Rough figures, taken from calculations and perturbed at random.

For the Ni/amorphous SiO$_{2}$ interface (remark: a learned potential made the glass), the approximate r2SCAN meta-GGA W$_{sep}$ (unrelaxed) is about 0.30 J m-2.
Note on P4$_{1}$2$_{1}$2 TeO$_{2}$(110) covered by Fm$\bar{3}$m NiSi$_{2}$(111) (remark: this method failed a lab check: work of separation): work of separation with approximate r2SCAN+rVV10 is about 1.0 J m-2.
Based on approximate HSE06 hybrid DFT, the binding energy (positive if bound) for neutral pair from neutral constituents for the $\mathrm{S_{C}}$-$\mathrm{Sn_{C}}$ complex in cubic diamond (C) (remark: S_C–Sn_C(0) has rearranged away from the named sites; the host may rearrange around S_C–Sn_C(0); S_C–Sn_C(0) may not be converged) is estimated at about -0.2 eV.
The approximate r2SCAN+rVV10 with HSE06 band edges data give the conduction band step from In$_{2}$Se$_{3}$-tet to YOI for a vertical YOI/In2Se3-tet heterostructure of monolayers as 1.67 eV.
For N on S's site next to Ta on W's site in 2H-WS2 (P63/mmc), the approximate HSE06 hybrid DFT binding energy (positive if bound) for $\mathrm{N_{S}}^{-}$ + $\mathrm{Ta_{W}}^{-}$ -> ($\mathrm{N_{S}}$–$\mathrm{Ta_{W}}$)$^{2-}$ is -0.46 eV.
Evaluating the W$_{sep}$ (unrelaxed) for the Sn$_{3}$Ni/amorphous ZrO$_{2}$ interface (remark: a learned potential made the glass) with approximate r2SCAN meta-GGA gives 0.3 J m-2.
For the dopant segregation energy referenced to the bulk of Ga for Si in plane 3 (site 1, with 3 Ge and 1 Si as neighbours) at a contact of amorphous Ti0.50(Si,Ge)0.50 on Si0.5Ge0.5, sample 4, approximate HSE06 (VASP, unrelaxed, datasets: semicore) yields -0.89 eV.
Using approximate HSE06 hybrid DFT, we find that the binding energy (positive if bound) for neutral pair from neutral constituents for the $\mathrm{F_{O}}$-$\mathrm{N_{O}}$ complex in monoclinic Ga$_{2}$O$_{3}$ is 2.08 eV.
The approximate HSE06 hybrid DFT result for the binding energy (positive if bound) for $\mathrm{Zn_{Ga}}^{0}$ + $\mathrm{V_{Ga}}^{+}$ -> ($\mathrm{Zn_{Ga}}$–$\mathrm{V_{Ga}}$)$^{+}$ of Zn on Ga's site next to a vacancy of Ga in β-Ga2O3 (C2/m) (remark: Zn_Ga–v_Ga(+1) can rearrange into a lower defect; the host may rearrange around Zn_Ga–v_Ga(+1); Zn_Ga–v_Ga can rearrange into a lower defect; v_Ga(+1) can rearrange into a lower defect; the host may rearrange around v_Ga(+1); v_Ga can rearrange into a lower defect) is 0.9 eV.
We consider Fe migration by the interstitial mechanism in MoS2 (P63/mmc, bulk 2H, charge 0, unpaired electrons: 2) (remark: By the program's test, r2SCAN's top is a crossing of two electronic states, and not a smooth saddle; In r2SCAN, at the highest saddle, 1.0 electrons are in levels that lie above the host's conduction edge or under 0.15 eV below it, so they may be the host's, and the defect may not hold this charge there), for which the approximate HSE06 hybrid DFT barrier to migration along the (0 0 1) plane is about 0.29 eV.
The approximate r2SCAN+rVV10 with HSE06 band edges result for the conduction band step from GaSe to HgI$_{2}$ of HgI2 on GaSe is about 0.1 eV.
With approximate r2SCAN (VASP, cutoff ev: 450, mesh ang: 32), the average segregation energy per defect for the O-doped Co Σ27(115) grain boundary (interstitial site 1) is -1.31 eV.
In this work, the E$_{b}$ (solute–vacancy, positive = attractive) for copper-vacancy-assisted migration of copper-site silicon in fcc Cu (No. 225) at the approximate r2SCAN meta-GGA level is about 0.09 eV.
According to approximate r2SCAN+rVV10 with HSE06 band edges, the Φ$_{Bn}$ for the Rh(001)–Sn-terminated CaSnO$_{3}$(010) (orthorhombic perovskite type) interface equals 2.08 eV.
Approximate HSE06 with spin–orbit coupling predicts the valence band step from Hg$_{0.5625}$Mg$_{0.4375}$Te to Cd$_{0.875}$Mg$_{0.125}$Te for the Cd$_{x}$Mg$_{1-x}$Te (x = 0.875)/Hg$_{x}$Mg$_{1-x}$Te (x = 0.5625) interface grown on CdTe(110) to be about -0.2 eV.
Note that the approximate r2SCAN meta-GGA W$_{sep}$ (unrelaxed) for the crystalline Ta/amorphous Al$_{2}$O$_{3}$ interface, with 2 O/nm² at the interface (remark: a learned potential made the glass) is 2.6 J m-2.
What does approximate r2SCAN meta-GGA give for the lowest energy found relative to the nearest-neighbour configuration for defects 4.63 Å apart in charge state -2 of Ga on Zr's site next to N on O's site in monoclinic ZrO2 (P21/c)? about 0.13 eV.
Modelling Zn migration by the vacancy mechanism in TiN (Fm-3m, rock-salt, on Ti's site, paired with a vacancy of Ti) with approximate r2SCAN meta-GGA, one finds that the migration barrier for 3D diffusion is about 3.23 eV.
